Within ML-r²SCAN, TaIr3Pd2 (P4mm) is found to have a G of 134 GPa.
Within ML-HSE06 + SOC, InAlAs (37.5% In)/InAsP (62.5% P) grown on InP(001) (remark: this method failed a lab check) is found to have a VBO (first layer relative to the second layer) of -0.1 eV.
Within an ML model of a dielectric-dependent hybrid + SOC, β-Al₀.₅In₀.₂₅Ga₁.₂₅O₃/β-Al₀.₇₅In₀.₂₅GaO₃ grown on β-AlIn₀.₂₅Ga₀.₇₅O₃(2̄01) (remark: this method failed a lab check) is found to have a VBO (first layer relative to the second layer) of 0.1 eV.
barium manganese arsenide (No. 139) was studied in ML-PBEsol+U, where its optical permittivity ε_opt equals 12.
Within ML-HSE06, ScAlSiGeBi₂O₁₀ (No. 4) is found to have an estimated bandgap of 4.7 eV.
A (001)-oriented surface of Au₂La₃N (No. 63) was studied in ML-r²SCAN, where its surface energy equals 0.8 J m⁻².
P-6m2 WC(10-11) on P63mc BeO(11-20) was studied in ML-r²SCAN+rVV10 with HSE06 band edges (remark: this method failed a lab check), where its barrier height ΦBn equals 4.8 eV.
Within ML-r²SCAN+rVV10, a-Zn₀.₄₈In₀.₂₈Ge₀.₂₄O₁.₃₈ (remark: a learned potential made the glass) is found to have a formation energy per atom of -1.7 eV/atom.